Machine-learning estimates, not calculations

Fm-3m GdSb(100) on P42/mnm FeGa3(001) | surrogate r2SCAN+rVV10 (remark: this method failed a lab check: work of separation) | work of separation: 1.68 J/m²
VNi3 (112) [I4/mmm]/TiAl (101) [P4/mmm] junction | surrogate r2SCAN+rVV10 | work of separation: 4.57 J/m²
V2AlC (0001) [P6_3/mmc]/PdAs2 (100) [Pa-3] junction | surrogate r2SCAN+rVV10 | work of separation: 3.67 J/m²
Ti2GaC (0001) [P6_3/mmc]/Co2Al9 (001) [P2_1/c] junction | surrogate r2SCAN+rVV10 | work of separation: 4.31 J/m²
Ba2NF (01-12) [R-3m]/AgCuS (100) [Cmcm] junction | surrogate r2SCAN+rVV10 | work of separation: 0.73 J/m²
Mo3Te4 (10-11) [R-3]/Ta6S (10-1) [C2/c] junction | surrogate r2SCAN+rVV10 | work of separation: 1.83 J/m²
HfN (100) [Fm-3m]/ScF3 (110) [Pm-3m] junction | surrogate r2SCAN+rVV10 (remark: this method failed a lab check: work of separation) | work of separation: 1.02 J/m²
Ta (110) [Im-3m]/PtIn2 (111) [Fm-3m] junction | surrogate r2SCAN+rVV10 | work of separation: 2.71 J/m²
Ta (110) [Im-3m]/FeAl6 (111) [Cmcm] junction | surrogate r2SCAN+rVV10 | work of separation: 3.82 J/m²
Fm-3m ScB12(111) on R-3 MgTiO3(0001) | surrogate r2SCAN+rVV10 (remark: this method failed a lab check: work of separation) | work of separation: 1.24 J/m²
Fm-3m Ir(111) on Pm-3m Ni3Si(111) | surrogate r2SCAN+rVV10 | work of separation: 4.75 J/m²
Sb2Te (0001) [P-3m1]/CoPt (100) [P4/mmm] junction | surrogate r2SCAN+rVV10 | work of separation: 2.25 J/m²